Neither calculated nor measured, every value below is a machine-learned model's estimate of what the named method would find. Some random noise has been added.

Estimated binding energy (positive if they attract) (between neutral defects) for a vacancy of Ge next to Ti on Ge's site in alpha-quartz GeO2 (P3121) (ML-DFT-HSE06): 2.4 eV.
In ML-DFT-r2SCAN, the work of separation associated with the interface between Pt (111) and B-terminated TiB$_2$ (0001) containing an amount of zirconium equivalent to 0.56 ML (remark: not checked against measurements) is 4.0 J/m2.
Here the work of separation (relaxed separated slabs minus the joined interface, per unit area, with the impurity on its preferred side) for Cu (111) on TaSi$_2$ (0001) with carbon at 1/4 monolayer coverage between them (remark: not checked against measurements) is given by ML-DFT-r2SCAN as 2.6 J/m2.
The ML-DFT-r2SCAN result for the relaxed work of separation (cost per unit area of detaching the film, with the impurity on the more favourable face) of the TiN (001)/CaF$_2$ (110) interface after the addition of hydrogen impurities at 1.3e15 cm⁻² (remark: not checked against measurements) is about 0.1 J/m2.
The E_b for neutral pair from neutral constituents (positive means attraction) obtained with ML-DFT-HSE06 for a N_P-Mg_In pair in indium phosphide (InP) is 0.5 eV.
The ML-r²SCAN+rVV10 relaxed work of adhesion for Co (0001) bonded to Ti-terminated Ti$_5$Si$_3$ (0001) with sulfur at 1/4 monolayer coverage in between (remark: this method has passed no lab check, and failed one on pairs that react) is about 2.40 J/m2.
For Zn on Ge's site next to interstitial vanadium in diamond-cubic Ge (Fd-3m), the ML-DFT-HSE06 binding energy (positive if they attract) (between neutral defects) is about 1.73 eV.
System: the W (110)-on-Mo-terminated Mo$_2$B (001) interface carrying 8.2e14 atoms/cm² of chromium (remark: not checked against measurements); functional: ML-DFT-r2SCAN; relaxed film-substrate work of separation: 4.7 J/m2.
We consider the FeGe/Ge (110) heterointerface hosting the Mg_Ge substitutional defect (remark: an idealized interface), for which the ML-DFT-r2SCAN segregation energy (negative when the best interface site is more stable than a site inside the semiconductor) is -1.8 eV.
The table lists the ML-DFT-HSE06 pairing energy (neutral pair from neutral constituents, positive = bound) for Br on O's site next to Mg on Cu's site in Cu2O (Pn-3m) as 1.14 eV.
According to ML-DFT-HSE06, the E$_{bind}$ (positive if bound) for neutral pair from neutral constituents for the F$_\text{O}$-Au$_\text{i}$ complex in A-La$_2$O$_3$ equals 3.0 eV.
In the case of a single hydrogen adatom with carbon substituting for S as its nearest neighbour in monolayer MoS$_2$ (remark: all defects neutral), the binding energy from ML-DFT-HSE06 is 3.5 eV.
The interfacial work of separation (both surfaces relaxed, impurity retained by the one that binds it more strongly) obtained with ML-r²SCAN+rVV10 for an interface holding 9.6 atoms of phosphorus per square nanometre between Na (110) and SnO (001) (remark: this method failed a lab check: a work of adhesion's change between two substrates) is about 0.3 J/m2.
This section concerns bismuth on a host lattice site at the interface between Ti$_3$Cu$_4$ and Si (110) (remark: an idealized interface), whose segregation energy (final minus initial energy as the dopant leaves the semiconductor interior for the best interface site) in ML-DFT-r2SCAN is -1.6 eV.
Going by ML-r²SCAN+rVV10, the impurity-modified work of separation for Bi (0001) bonded to polar orthorhombic hafnia-type HfO$_2$ (110) with oxygen at a coverage of 0.88 ML in between (remark: this method failed a lab check: a work of adhesion's change between two substrates) should be 0.99 J/m2.
ML-DFT-HSE06 puts the binding energy for neutral defects (energy released on pairing) for the P_{O}-Cu_{Sc} associate in cubic scandium sesquioxide (Ia-3) at 2.68 eV.
In ML-DFT-r2SCAN, the segregation energy (negative when the best interface site is more stable than a site inside the semiconductor) associated with an interstitial molybdenum atom at the interface that Si (111) forms with ErBi (remark: an idealized interface) is -1.3 eV.
